Read every value below as a machine-learned estimate of what the stated method would give, not as a calculation or measurement. Some random noise has been added.

Question: For BaO-terminated BaTiO3(001) covered first with 4.2 atoms/nm² of carbon and then with Ta(110) (remark: this method failed a lab check: a work of adhesion's change between two substrates), what is the relaxed separation work in ML-r²SCAN+rVV10? Answer: 0.97 J m-2.
For the Pd(111)/KTaO3(110) boundary decorated with 0.55 ML of fluorine (remark: not checked against measurements), the work of separation at the ML-r²SCAN level of theory is 1.7 J m-2.
Property: relaxed interfacial work of separation; system: Bi(0001) on B-terminated ZrB2(0001) with chlorine impurities at 1.2e15 cm⁻² between them (remark: not checked against measurements); ML-r²SCAN value: 0.5 J m-2.
We consider TiN(001) on Al-terminated V2AlC(0001) with a sheet density of 9.3e14 sulfur atoms per cm² trapped beneath the film (remark: not checked against measurements), for which the ML-r²SCAN work of separation (relaxed separated slabs minus the joined interface, per unit area, with the impurity on its preferred side) is 0.78 J m-2.
Within the ML-r²SCAN+rVV10 approximation, the interfacial work of separation for YF3(001) covered first with a sheet density of 1.1e15 boron atoms per cm² and then with Ag(111) (remark: this method failed a lab check: a work of adhesion's change between two substrates) takes the value 0.6 J m-2.
For In(101) in contact with NiSi(011) across an interface containing boron at 0.55 monolayer coverage (remark: not checked against measurements), ML-r²SCAN gives the relaxed separation work as about 0.99 J m-2.
